Within ML-r2SCAN+rVV10 with HSE06 band edges, R-3m Bi(01-12) on R-3m LaCuO2(01-12) (remark: this method failed a lab check) is found to have an n-type SBH of 1.9 eV.
Au1 Hg1 Rb1 Sn1 Te4 [C2, #5] was studied in ML-r²SCAN, where its high-frequency dielectric constant ε∞ (r2SCAN) equals 9.